Rough figures, taken from calculations and perturbed at random

crystal & space group & system & theory & remark & result \\
\hline
monoclinic HfO2 & P21/c & O interstitial next to one H atom in an interstitial position & approximate HSE06 & - & +2/+1 level relative to the VBM 1.48 eV \\
Pt & - & Mn_Pt with a neighbouring V_Pt, fcc & approximate r2SCAN & In r2SCAN the guest polarises the host, so that the supercell has 16 Bohr magnetons at the lowest form, and 8 at the saddle & migration barrier (in all three dimensions) 1.39 eV \\
diamond & - & P on the C sublattice and one S atom in place of a host C atom side by side & approximate HSE06 & - & binding energy (positive if they attract) (between neutral defects) 0.79 eV \\
zinc-blende ZnSe & F-43m & Al_Zn-Al_Zn complex & approximate HSE06 & - & binding energy evaluated at the valence band's top -0.36 eV \\